Values estimated by a neural network for possibly hypothetical materials:

| formula | space group | theory | shear modulus [GPa] |
|---|---|---|---|
| YCuAuSi₂ | I4̄m2 | ML-r2SCAN | 67 |
| In11S16 | R-3m | ML-r2SCAN | 20.4 |
| La₂MgIn₈ | P4/mmm | ML-r2SCAN | 24.0 |
| TaPt₆Zn | Fm3̄m | ML-r2SCAN | 102 |
| AgGa₂ | Cmcm | ML-r2SCAN | 25.2 |
| Ta2Mg4Ir3Sn6 | R3m | ML-r2SCAN | 48.2 |
| Ga6S7 | P21/m | ML-PBEsol | 20.4 |
| AuAs₂P | P4₂/nmc | ML-r2SCAN | 30.2 |
| CsK2AlSn3O6 | Cmme | ML-r2SCAN | 19.1 |
| Co₈Mg₃ | I4/mmm | ML-r2SCAN | 60 |
| TaGePt₆ | P4/mmm | ML-r2SCAN | 67 |
| Hf₄Mn₄ZnCr₇S₂₄ | P1̄ | ML-r2SCAN | 37.6 |